Machine-learning estimates, not calculations

Crystal	Symmetry	Case	Functional	Remark	Result
wurtzite zinc oxide	#186	Y(Zn)–C(i) center	ML-predicted HSE	shallow levels aren't counted	ε(3+/2+) − Ev 0.43 eV
boron nitride (BN)	#216	Al(B)–Na(i) center	ML-HSE	shallow levels aren't counted	ε(1+/0) − Ev 5.47 eV
monoclinic hafnium oxide	-	In(Hf)–Co(i) center	ML-predicted HSE	shallow levels aren't counted	ε(1-/2-) − Ev 5.2 eV
antiferrodistortive strontium titanate	-	Cl(O)–Li(Sr) center	estimated HSE	shallow levels aren't counted	ε(2+/0) − Ev 0.41 eV
α-quartz silica	-	Li(Si)–P(Si) center	ML-predicted HSE	shallow levels aren't counted	ε(0/1-) − Ev 2.85 eV
diamond cubic silicon	#227	Cr(i)–Si(i) center	estimated HSE	shallow levels aren't counted	ε(2+/1+) − Ev 0.07 eV
4H-silicon carbide	-	As(C)–Sc(Si) center	surrogate HSE	shallow levels aren't counted	ε(1+/0) − Ev 0.36 eV
hexagonal lanthanum oxide	#164	Zr(La)–Fe(i) center	ML-predicted HSE	shallow levels aren't counted	ε(4+/3+) − Ev 1.5 eV
HZO (HfZrO4)	#7	Mn(i)–O(i) center, chemically ordered alloy	ML-HSE	shallow levels aren't counted	ε(2+/1+) − Ev 1.99 eV
alpha-alumina	#167	Fe(Al)–In(Al) center	surrogate HSE	shallow levels aren't counted	ε(1-/2-) − Ev 7.38 eV
cubic Y2O3	Ia-3	Li on Y's site next to Mo on Y's site	ML-HSE	shallow levels aren't counted	ε(0/1-) − Ev 3.11 eV
2H-molybdenum disulfide	#194	Cl(S)–Be(i) center	ML-predicted HSE	shallow levels aren't counted	ε(3+/2+) − Ev 0.19 eV
monoclinic ZrO2	P21/c	Al on Zr's site next to Be on Zr's site	estimated HSE	shallow levels aren't counted	ε(0/1-) − Ev 1.28 eV
zinc-blende indium phosphide	#216	As(In)–Sn(In) center	ML-predicted HSE	shallow levels aren't counted	ε(3+/2+) − Ev 0.31 eV
beta-gallium oxide	#12	Ag(Ga)–Hf(Ga) center	ML-predicted HSE	shallow levels aren't counted	ε(2+/1+) − Ev 0.3 eV
wurtzite beryllium oxide	#186	Cl(O)–C(i) center	ML-predicted HSE	shallow levels aren't counted	ε(1+/0) − Ev 5.15 eV
rutile GeO2	P42/mnm	S on O's site next to interstitial Li	ML-HSE	shallow levels aren't counted	ε(5+/3+) − Ev 0.23 eV
hafnon (hafnium silicate)	-	P(Si)–W(Si) center	ML-HSE	shallow levels aren't counted	ε(2+/1+) − Ev 3.84 eV
wurtzite aluminum nitride	-	As(Al)–As(N) center	ML-HSE	shallow levels aren't counted	ε(0/2-) − Ev 4.9 eV
calcium fluoride (CaF2)	#225	C(F)–Ni(i) center	estimated HSE	shallow levels aren't counted	ε(2+/1+) − Ev 3.84 eV
cubic BAs	F-43m	As on B's site next to F on As's site	estimated HSE	shallow levels aren't counted	ε(2+/1+) − Ev 0.22 eV
β-silicon nitride	#176	O interstitial adjacent to the vanadium interstitial	estimated HSE	shallow levels aren't counted	ε(2+/1+) − Ev 0.92 eV
anatase TiO2	I41/amd	interstitial C next to interstitial vanadium (V, which isn't a vacancy)	estimated HSE	shallow levels aren't counted	ε(7+/6+) − Ev 2.32 eV
α-gallium nitride	-	Cl(N)–Be(i) center	surrogate HSE	shallow levels aren't counted	ε(4+/2+) − Ev 2.02 eV
cubic Sc2O3	Ia-3	Zn on Sc's site next to interstitial N	ML-estimated HSE	shallow levels aren't counted	ε(3+/2+) − Ev 0.24 eV
germanium-I	-	P(Ge)–Na(i) center	surrogate HSE	shallow levels aren't counted	ε(2+/0) − Ev 0.52 eV
zinc-blende gallium arsenide	#216	P(Ga)–H(i) center	surrogate HSE	shallow levels aren't counted	ε(1+/1-) − Ev 1.26 eV
IGZO (InGaZnO4)	#10	Ge(In)–N(i) center, chemically ordered alloy	ML-estimated HSE	shallow levels aren't counted	ε(3+/2+) − Ev 0.69 eV
c-indium oxide	-	Ge(In)–La(In) center	surrogate HSE	shallow levels aren't counted	ε(2+/1+) − Ev 0.26 eV
zinc-blende gallium phosphide	-	Ta(Ga)–Te(P) center	ML-predicted HSE	shallow levels aren't counted	ε(1+/0) − Ev 1.83 eV
B1 magnesium oxide	-	Ga(Mg)–Nb(Mg) center	ML-predicted HSE	shallow levels aren't counted	ε(0/1-) − Ev 5.71 eV
2H-tungsten disulfide	#194	As(S)–Ca(W) center	ML-HSE	shallow levels aren't counted	ε(1+/0) − Ev 0.16 eV